# Values estimated by a neural network (not calculations)

Task: estimate the ML-r²SCAN+rVV10 result for amorphous Hf55Si23Mo22 oxide (remark: a learned potential made the glass).
Answer: modulus of elasticity 91 GPa

Task: estimate the ML-r²SCAN+rVV10 result for C₁₉H₂₄Cl₂N₂O₉ [P1, triclinic].
Answer: effective mass of holes 13.1 m0

Task: estimate the ML-r²SCAN+rVV10 result for Br2 Cl1 K1 [Cm, monoclinic].
Answer: shear modulus μ 5.9 GPa

Task: estimate the ML-r²SCAN with HSE06 band edges result for HfZn₂/AlGaN₂(101̄0) (remark: this method failed a lab check).
Answer: n-SBH 1.36 eV